Crystal	Symmetry	Case	Theory	Remark	Result
CeO2(110) covered by Zn(0001)	-	-	ML-r2SCAN+rVV10	this method failed a lab check	work of separation 1.20 J/m²
SnVO2(OH)2	C2/m	(1 0 0) surface	ML-r2SCAN+rVV10	-	ionization energy 3.69 eV
MnIn4SnS8	R3m	-	ML-r2SCAN	without LO-TO splitting	top optical phonon 328 cm-1
Sr0.5Pb0.5SnO3/SrZrO3 interface grown on BaTiO3(001)	-	-	an ML model of a dielectric-dependent hybrid+SOC	this method failed a lab check	electron barrier from the first layer into the second 1.54 eV
Sr0.5Pb0.5SnO3/SrZrO3 on Sr0.5Pb0.5HfO3(001)	-	-	an ML model of a dielectric-dependent hybrid+SOC	this method failed a lab check	electron barrier from the first layer into the second 1.80 eV
WCuGe24Si32P6	P1	-	ML-r2SCAN	-	shear modulus 55 GPa
interface between Ca and c-BN(001)	-	-	ML-r2SCAN	-	interface energy 2.36 J/m²
GaMoO3	C2/c	(0 1 1) surface	ML-r2SCAN+U	-	ionization energy 5.22 eV
AgAu7Cu2	I4/mmm	-	ML-r2SCAN	-	bulk modulus 140 GPa
Zn0.125Cd0.875S/In0.6875Ga0.3125As0.5625P0.4375 interface grown on In0.77Ga0.23As(001)	-	-	ML-HSE06+SOC	this method failed a lab check	electron barrier from the first layer into the second -0.13 eV
amorphous W61Zr25Ge14 oxide	-	-	ML-r2SCAN+rVV10	a learned potential made the glass	formation energy -2.47 eV/atom
Sr2Ni(AsO4)2	P-1	-	ML-r2SCAN+U and HSE06	-	static permittivity 8.9